Estimated by a model fitted to DFT

1. P6_3/mmc NbSe2 (0001) on top of I-42d SiO2 (100): ML-estimated r²SCAN+rVV10 (remark: this method failed a lab check: work of separation) W_sep 0.4 J/m^2
2. Fm-3m YH2 (110) on top of Fm-3m CdF2 (110): ML-estimated r²SCAN+rVV10 (remark: this method failed a lab check: work of separation) W_sep 2.6 J/m^2
3. P-62m TaN (10-10) on top of Pnma IrGe (001): ML-estimated r²SCAN+rVV10 W_sep 3.3 J/m^2
4. P6_3/mmc Ti (0001) on top of P2/c YTaO4 (010): ML-estimated r²SCAN+rVV10 (remark: this method failed a lab check: work of separation) W_sep 2.4 J/m^2
5. P4/mbm Nb3B2 (100) on top of Pnnm Ti2Se (110): ML-estimated r²SCAN+rVV10 W_sep 4.3 J/m^2
6. CuAu(101) on SiO2(110) (rutile structure): ML-estimated r²SCAN+rVV10 (remark: this method failed a lab check: a work of adhesion's change between two substrates) W_sep 0.7 J/m^2
7. R-3c Zr3O (10-11) on top of Pnma LaScO3 (100): ML-estimated r²SCAN+rVV10 (remark: this method failed a lab check: work of separation) W_sep 1.8 J/m^2
8. Fm-3m NaBr (110) on top of Fddd Sc2Te3 (001): ML-estimated r²SCAN+rVV10 W_sep 0.8 J/m^2
9. Cmcm CaAg (010) on top of Pnma Pt3Ge2 (100): ML-estimated r²SCAN+rVV10 W_sep 2.9 J/m^2
10. I41/a BaWO4(101) on R-3m GeSb2Te4(0001): ML-estimated r²SCAN+rVV10 W_sep 0.3 J/m^2
11. interface between Y (0001) and TiSi-terminated Mn5Si3-type Ti5Si3 (0001): ML-estimated r²SCAN+rVV10 (remark: this method has passed no lab check, and failed one on pairs that react) W_sep 2.9 J/m^2
12. Pm-3m YPd3 (100) on top of Fm-3m ThGe (100): ML-estimated r²SCAN+rVV10 W_sep 3 J/m^2
13. Pmmn RuB2 (110) on top of F-43m GaAs (110): ML-estimated r²SCAN+rVV10 (remark: this method failed a lab check: work of separation) W_sep 2 J/m^2
14. Cmc2_1 Rb2Se3 (010) on top of Pnma SrHfO3 (010): ML-estimated r²SCAN+rVV10 W_sep 0.8 J/m^2
15. Pm-3m YAg (100) on top of Pmmn Ag3Sn (001): ML-estimated r²SCAN+rVV10 W_sep 2.5 J/m^2
16. P4/nmm ZrSiSe (001) on top of R-3c InF3 (10-14): ML-estimated r²SCAN+rVV10 (remark: this method failed a lab check: work of separation) W_sep 0.6 J/m^2
17. Fm-3m VN (100) on top of P6_3/mmc PtSb (10-11): ML-estimated r²SCAN+rVV10 W_sep 1.4 J/m^2
18. Fm-3m Pt (100) on top of Pnnm CuSe2 (010): ML-estimated r²SCAN+rVV10 W_sep 2.2 J/m^2
19. Ia-3 Sc2O3(100) on Fm-3m SrS(100): ML-estimated r²SCAN+rVV10 W_sep 0.8 J/m^2
20. Pa-3 CuS2 (110) on top of Pm-3m MgAu (100): ML-estimated r²SCAN+rVV10 W_sep 2.9 J/m^2
21. Pm-3m Ti3AlC (100) on top of P-3m1 Ge2As2Te5 (0001): ML-estimated r²SCAN+rVV10 (remark: this method failed a lab check: work of separation) W_sep 1.8 J/m^2
22. P6/mmm YSi2 (10-11) on top of R-3m NaInSe2 (01-12): ML-estimated r²SCAN+rVV10 (remark: this method failed a lab check: work of separation) W_sep 0.6 J/m^2
23. P-4m2 InGaAs2 (001) [zincblende (100)] on top of Fd-3m C (100): ML-estimated r²SCAN+rVV10 W_sep 2.8 J/m^2
24. Pm-3m YPd3(100) on P4/mbm Ta3B2(100): ML-estimated r²SCAN+rVV10 W_sep 4.2 J/m^2
25. P2_1/m TaS3 (10-1) on top of I4_1/a CaZnF4 (101): ML-estimated r²SCAN+rVV10 (remark: this method failed a lab check: work of separation) W_sep 0.3 J/m^2
26. I4_1/a SrWO4 (001) on top of C2/c BiO2 (100): ML-estimated r²SCAN+rVV10 W_sep 0.3 J/m^2
27. Pm-3m YZn(111) on F-43m GaSb(110): ML-estimated r²SCAN+rVV10 (remark: this method failed a lab check: work of separation) W_sep 2 J/m^2
28. Ce(111) on HfSi(111) (FeB structure): ML-estimated r²SCAN+rVV10 (remark: this method has passed no lab check, and failed one on pairs that react) W_sep 2.8 J/m^2
29. Fm-3m DyH2 (111) on top of Pm-3m Pd3Sn (111): ML-estimated r²SCAN+rVV10 W_sep 2.3 J/m^2
30. Fm-3m Na2Se(110) on Pm-3m Ca3BiN(110): ML-estimated r²SCAN+rVV10 W_sep 0.7 J/m^2
31. Cmcm NiB (010) on top of R-3m Ba3As2O8 (0001): ML-estimated r²SCAN+rVV10 (remark: this method failed a lab check: work of separation) W_sep 0.4 J/m^2
32. Fm-3m KBr (100) on top of R-3m MgAl2Se4 (0001): ML-estimated r²SCAN+rVV10 W_sep 0.2 J/m^2